Machine-learning estimates, not calculations

| compound | functional | remark | work of separation [J/m²] |
|---|---|---|---|
| Cu(111) coating on Al-terminated 211 MAX-type V₂AlC(0001) | ML-estimated r2SCAN+rVV10 | this method has passed no lab check, and failed one on pairs that react | 3.46 |
| Fm-3m ZrC(100) on P21/m HfTe3(001) | ML-estimated r2SCAN+rVV10 | - | 0.71 |
| AgCu₂PS₄(010) (Pmn2₁)/ZrO₂(101) (P4₂/nmc) | ML-estimated r2SCAN+rVV10 | - | 0.7 |
| MgPd(100) (Pm3̄m)/MnPS₃(001) (C2/m) | ML-estimated r2SCAN+rVV10 | this method failed a lab check: work of separation | 1.1 |
| YZn(111) (Pm3̄m)/Cr₂O₃(0001) (R3̄c) | ML-estimated r2SCAN+rVV10 | this method failed a lab check: work of separation | 4.16 |
| TiIr₃(110) (Pm3̄m)/VTc(111) (Pm3̄m) | ML-estimated r2SCAN+rVV10 | - | 6.26 |
| Ag(111) coating on Mg-terminated aluminium diboride-type MgB₂(0001) | ML-estimated r2SCAN+rVV10 | this method has passed no lab check, and failed one on pairs that react | 2.3 |
| Ti₃AlC₂(0001) (P6₃/mmc)/Sr₂Si(100) (Pnma) | ML-estimated r2SCAN+rVV10 | this method failed a lab check: work of separation | 1.84 |